crystal	space group	case	theory	remark	result
Pt2Sn	I4/mmm	Pt migration by the interstitial mechanism, path: the easiest	ML-r²SCAN on a learned potential's paths	-	migration barrier 0.92 eV
a-Y–Si–La–Mg–O (12.7 at.% Y, 11.6 at.% Si, 10 at.% La, 4.2 at.% Mg and 61.5 at.% O)	-	-	ML-hybrid DFT (HSE06)	a learned potential made the glass	predicted gap with tail states 5.44 eV
cubic BeS (beryllium sulphide)	No. 216	interstitial S, optimal growth conditions for forming the defect	ML-r²SCAN with HSE06 band edges	further charges may be stable	formation energy with Fermi level in mid gap 4.13 eV
orthorhombic Li2HgRhF8	No. 65	interstitial F	ML-DD-RSH-CAM	further charges may be stable	transition level above valence band (0/-1) 3.45 eV
orthorhombic Ca2SiS4 (calcium thiosilicate)	No. 62	substitutional N impurity at the S site	ML-hybrid DFT (HSE06)	further charges may be stable	transition level above valence band (0/-1) 1.07 eV
a-La–Sr–Si–O (17.1 at.% La, 16.7 at.% Sr, 7.9 at.% Si and 58.2 at.% O)	-	-	an ML model of a learned potential	-	density 4.89 g/cm³
Sr4Fe6AgAsO16	Cmcm	-	ML-DFT (r2SCAN)	-	predicted band gap 1.20 eV
interface of InxGa1−xSb (x = 0.125) with In0.25Al0.75As0.3125Sb0.6875 (substrate: In0.3125Ga0.6875Sb(001))	-	-	ML-HSE06 + spin-orbit coupling	this method failed a lab check	electron barrier from the first layer into the second 0.51 eV
tetragonal Nb5Mn(106) surface	No. 123	-	ML-DFT (r2SCAN)	-	work function 4.16 eV
a-SbTeSe (atomic ratio Sb:Te:Se = 10:37:53)	-	-	ML-r²SCAN+rVV10	a learned potential made the glass	Young's modulus 17.2 GPa
CuPd(110) on Ta-ended TaN(10−12) (tungsten carbide structure)	-	-	ML-r²SCAN+rVV10	this method failed a lab check	work of separation 4.21 J/m²
tetragonal K3(O2)Br	No. 123	substitutional Se impurity at the Br site	ML-r²SCAN with HSE06 band edges	further charges may be stable	transition level above valence band (0/-1) 1.42 eV